A fitted model's guesses for real and hypothetical materials (not calculations).

Hg in Co at 450 K by ML-r2SCAN -> ΔG_seg at grain boundaries -0.73 eV
ZnInAsSe (R3m), Zn vacancy (V_Zn) by ML-r²SCAN+rVV10 with HSE06 band edges (remark: further charges may be stable) -> trap level Et − Ev (0/-) 0.15 eV
TlLiPaS3 (Cmcm) by ML-r²SCAN+rVV10 -> effective mass of a hole (m*h) 30.6 m0
In0.25Al0.75As0.9375P0.0625–AlP heterointerface on GaAs(001) by ML-HSE06 + SOC (remark: this method failed a lab check) -> conduction band offset of AlP with respect to In0.25Al0.75As0.9375P0.0625 -0.50 eV
Al0.75In0.25Sb–In0.4375Al0.375Ga0.1875As heterointerface on GaAs(001) by ML-HSE06 + SOC (remark: this method failed a lab check) -> valence band offset of In0.25Al0.75Sb with respect to In0.4375Al0.375Ga0.1875As 0.98 eV
Ag(111) bonded to MgF2(101) by ML-r²SCAN+rVV10 with HSE06 band edges -> n-type barrier height 3.12 eV
Sc2Ti3Ga5 (Cmc21) by ML-r2SCAN -> B0 102 GPa
ErNbN2 (I41/amd) by ML-r2SCAN -> shear modulus 149 GPa
Ti3Re2CdHg (I4mm), (001)-oriented surface by ML-r2SCAN -> DFT-r2SCAN adsorption energy of atomic hydrogen 0.19 eV
ZnIn8Al6SiP16 (P-4), (112)-oriented surface, from the bulk band edges by ML-r²SCAN+rVV10 -> IP 5.62 eV
Ca3Ti2O7 (P-1) by ML-r2SCAN -> B0 149 GPa
amorphous Al84Ta16 oxide by ML-r2SCAN (remark: a learned potential made the glass) -> energy of formation -3.08 eV per atom
ErSi contact to ZnO(000-1) by ML-r2SCAN -> interfacial energy per unit area (γ_int) -5.02 J/m2
BeMgSi2P4 (I-4) by ML-r²SCANh (remark: without LO-TO splitting) -> ω_max(Γ) 542 cm-1
Mg12Cd4Te12SeS3 (P3m1) by ML-r²SCAN and r²SCAN+rVV10 -> ε∞ 5.30
a-In11Zn9Se80 by ML-r²SCAN with HSE06's shift (remark: a learned potential made the glass; this method failed a lab check) -> estimated Tauc bandgap Eg 1.31 eV